ML-r2SCAN predicts that K4U6MoPb2O26 (I-4m2, no. 119) has a formation enthalpy of -2.8 eV atom⁻¹. ML-r²SCAN+rVV10 predicts that amorphous Ti0.63Si0.37O2 (remark: a learned potential made the glass) has a formation energy of -3.1 eV atom⁻¹. ML-r2SCAN predicts that MgPt3B (R-3m, no. 166) has a B_0 of 183 GPa. ML-r2SCAN gives Ca6AuN3 (P21/m, no. 11) a formation enthalpy of -0.9 eV atom⁻¹. ML-r²SCAN+rVV10 predicts that amorphous Ti43Mg42Co15 oxide (remark: a learned potential made the glass) has a density ρ of 3.8 g/cc. ML-r²SCAN+rVV10 predicts that Al (111) on top of Sr3SiO5 (110) (remark: this method failed a lab check) has a work of separation per unit area of 1.0 J/m^2. ML-r2SCAN predicts that Zr2Pt2Zn (P4/mbm) has a B_0 of 158 GPa. ML-HSEsol gives GdKBr2Cl2 (Cmmm, no. 65) a formation enthalpy of -2.3 eV atom⁻¹. ML-r2SCAN predicts that paired Fe-on-Mn and Mn-on-Fe antisites in MnFe6Sn6 (P6/mmm, no. 191) (charge: 0) has a total energy change on exchanging the positions of two nearby atoms of 0.7 eV. ML-r²SCAN+rVV10 with HSE06 band edges predicts that Pnma Co2Si(001) on P42/mnm MgSb2O6(100) (remark: this method failed a lab check) has an n-type SBH of -0.1 eV. ML-r²SCAN with HSE06 band edges predicts that gadolinium replacing strontium (Gd_{Sr}) in Sr3Ga2P4 (C2/c, no. 15) (remark: further charges may be stable; 4f levels left out) has an E(0/1+) - E_VBM of 1.6 eV. ML-r²SCANh gives Sr2Sn3O8 (Pmn21, no. 31) (remark: without LO-TO splitting) a top zone-centre optical mode of 694 cm⁻¹.